Estimates, from a fitted model

For each compound: ML-estimated bandgap [electron volts]; ML-estimated thermal conductivity λ [W/(m K)]
Li2CdSnTe4 = 1.1 1.86
Cr0.6V0.4Cl2 = 2.7 1.77
Pr3AlO6 = 5.1 2.56
Tl4Mg(SnTe3)2 = 0.62 0.358
K0.88Ti1.9Fe2.1O8 = 1.9 3.37
Rb2HfCl6 (rubidium hexachlorohafnate) = 5.3 0.88
CeRbCo2Se5 (Cmc21) = 0.70 1.11
Li6VO5F = 4.2 3.04
KLiEuH4 = 2.1 2.95
Si0.97Ge0.03O2 = 8.4 5.1
SrIn2S3.7O0.3 = 2.8 1.20
RbTi2BiO6 = 3.3 1.59
Al1.13Ga0.87O3 = 6.5 10.8
Hf0.05Mo0.95S2 = 1.8 54
Ba2As2S3.5Se1.5 = 1.9 0.77
RuS1.728Se0.192 = 1.3 12.6
K2Pr0.04Nd1.96Ti3O10 = 3.4 1.91
Zn2.6Cd0.4Sb2 = 0.36 1.63
AgLaSnSe4 = 1.4 0.59
SrFeSiH (P3m1) = 0.41 4.01
Sr3Bi0.96La0.1N0.97O0.05 (Pm-3m, No. 221) = 0.9 1.34
Fe(AsSe2)2 (C2/m, No. 12) = 0.8 2.25
BaZrS0.36Se2.64 = 1.3 0.85
Cs3Mo3PO13 = 3.1 1.16